Machine-learning estimates, not calculations

Q: What does ML-estimated r2SCAN+rVV10 give for a film of Tl2PtCl6(111) on Hf2N2S(0001)?
A: The interfacial work of separation is 0.58 J m⁻².

Q: What does ML-estimated r2SCAN+rVV10 give for Pnma NiGe(001) on P4/nmm ZrS(001)?
A: The interfacial work of separation is 0.95 J m⁻².